ML-r2SCAN+rVV10 gives Na2Al(SO3)2·2H2O (space group No. 2) (remark: without LO-TO splitting) a top optical phonon of 3623 cm-1.
ML-r2SCAN meta-GGA gives GaRh4V3 (space group No. 4) an energy of formation of -0.5 eV/atom.
ML-r2SCAN meta-GGA gives Ag3AuSe2 (space group R32) a hole mass of 0.8 m_e.
ML-r2SCAN with HSE06's shift gives La0.67Hf0.2Si0.13O0.99N0.45 glass (remark: a learned potential made the glass; this method failed a lab check) a predicted Tauc gap of 3.4 eV.
ML-r2SCAN+rVV10 with HSE06 band edges predicts that the F_i defect in Sc2TeS2 (space group No. 71) (in the growth regime where the defect forms most readily) (remark: further charges may be stable) has a formation energy with Fermi level in mid gap of 1.2 eV.
ML-DD-RSH-CAM gives Zr on S's site in AgScZrS4 (space group Imma) (remark: further charges may be stable) a transition level above valence band (0/-1) of 1.8 eV.
ML-r2SCAN meta-GGA gives largely disordered LuTi/ZrO2 (remark: a learned potential made the glass) a unrelaxed work of separation of 5.2 J/m².
ML-r2SCAN+U gives V4WO12 (space group No. 15) a mean electron mass of 2.4 m_e.